Formula	Space group	Method	Imaginary dielectric function ε$_{2}$ (interband only) at 0.5 eV
Sr5Ho4ScAl3Cu	I-42m	ML-r²SCAN	47
Sc$_{3}$Ir$_{4}$Hg$_{2}$	No. 139	ML-r²SCAN	43.2
SrLaY5Si6	I-4m2	ML-r²SCAN	36.4
Hf2TiAuC	P4/mmm	ML-r²SCAN	9.6